We used a machine-learned model to estimate what the named method would give for every value below; these are not calculations or measurements. Some random noise has been added.

The estimated HSE06 functional places the neutral-pair binding energy (positive when the pair is more stable than its separate neutral parts) for Ta on the Ge sublattice paired with one P atom in place of a host Ge atom at nearest-neighbour distance in SiGe, ordered as zinc blende (the real alloy is random) at 0.29 eV.
Based on estimated r2SCAN, the best-site segregation energy for an interface between Ni2Ge and Ge(110) containing interstitial Au (remark: an idealized interface) is estimated at -2.2 eV.
The dopant segregation energy (best interface site relative to the semiconductor interior, negative if the interface is preferred) obtained with estimated r2SCAN for C occupying one Ge site at the junction of NiGe (MnP type) and Ge(001) (remark: an idealized interface) is -0.44 eV.
For the dopant segregation energy (positive if the dopant prefers the semiconductor interior to every interface site) of substitutional N placed at the Zr3Cu4Si2-on-Si(110) interface (remark: an idealized interface), estimated r2SCAN yields about -2.4 eV.
Going by estimated r2SCAN, the interfacial segregation energy (energy at the preferred interface site, taking the semiconductor interior as zero) for a single Zn atom replacing Si at the interface of SiGe(110) with an overlayer of PdSi (MnP type) (remark: an idealized interface) should be about -1.5 eV.
With exchange and correlation described by estimated r2SCAN, the segregation energy per atom (most stable interface position minus a position inside the semiconductor) for P on the Si sublattice placed at the K-on-Si(111) interface (remark: an idealized interface) is -1.65 eV.
For an interface between Sn and Si(110) containing one S atom in place of a host Si atom (remark: an idealized interface), the interfacial dopant segregation energy at the estimated r2SCAN level of theory is -1.9 eV.
[estimated r2SCAN] The bulk-to-interface transfer energy (dopant energy at the best interface site minus that in the semiconductor) for a single H interstitial at the interface of Yb3Si5 on SiGe(001) (remark: an idealized interface) is -1.5 eV.
With the estimated HSE06 functional, the pair binding energy (energy of the isolated neutral defects minus that of the neutral pair) for monolayer MoSe2 with substitutional Sb on the Se site sitting right next to N substituting for Se works out to 1.2 eV.
According to estimated r2SCAN, the segregation energy (final minus initial energy as the dopant leaves the semiconductor interior for the best interface site) for an interstitial Pd atom at the boundary between SiGe(001) and a film of Mo (bcc) (remark: an idealized interface) equals about -1.8 eV.
Evaluating the interface segregation energy (lowest-energy interface site minus semiconductor bulk site) for substitutional Se on the Si site at the junction of W and Si(110) (remark: an idealized interface) with estimated r2SCAN gives -1.84 eV.
For SrO-ended cubic perovskite-type SrTiO3(001) covered first with 11.0 atoms of H per square nanometre and then with NiAl(110) (remark: this method failed a lab check: a work of adhesion's change between two substrates), the work of separation (relaxed, with the impurity staying on whichever surface gives the lower energy) expected from estimated r2SCAN+rVV10 is about 0.9 J/m2.
Using estimated HSE06, we find that the pair dissociation energy (energy needed to split the neutral pair into isolated neutral defects) for one Fe atom in an interstitial position with Mg on the In sublattice as its nearest neighbour in zinc-blende InP is about 1.6 eV.
The estimated r2SCAN value of the impurity-modified work of separation for the Nb(110)/Ta-ended Ta2B(001) (CuAl2 structure) boundary decorated with 9.0e14 atoms/cm² of F (remark: not checked against measurements) is about 1.3 J/m².
The neutral binding energy (referenced to the two isolated neutral defects, positive if pairing is favoured) for an interstitial Fe atom and C substituting for Ga in adjacent positions in the zinc-blende GaP lattice, according to estimated HSE06, is 2.45 eV.
For an interface between TiPt3 and Ge(001) containing one Sc atom in an interstitial position (remark: an idealized interface), the estimated r2SCAN segregation energy (negative when the best interface site is more stable than a site inside the semiconductor) is about -2.7 eV.
For the Ba(110)/β-NaFeO2-type MgSiN2(100) interface with N at 1.50 monolayer coverage (remark: this method failed its lab check), the work of adhesion (energy per area to part the interface into relaxed surfaces, leaving the impurity where the energy is lower) expected from estimated r2SCAN+rVV10 is 0.87 J/m2.
